Estimates from a network trained on simulations for real and hypothetical materials (not simulated directly):

Calculations on ML WS2 on a NbS2 electrode with ML-r2SCAN+rVV10 with HSE06 band edges (remark: this method failed a lab check) yield an electron barrier of 1.98 eV.
Calculations on In5Si3Ni2Mo5O20 (C2/m) with ML-r2SCAN+U yield a shear modulus of 47.5 GPa.
With ML-HSE, we obtain for a Zn dopant on a Ca site in CaSiP2 (C2/c) (remark: further charges may be stable) a transition level above valence band (0/-1) of 1.66 eV.
With ML-r²SCAN, we obtain for BaCoC (P21/c) a bulk modulus of 63 GPa.